ML estimates for materials that may not exist (not first-principles results):

Compound	Space group	Case	Method	Electron work function [eV]
IrRa3N3	#176	(10-11) surface	ML-r²SCAN+rVV10	2.11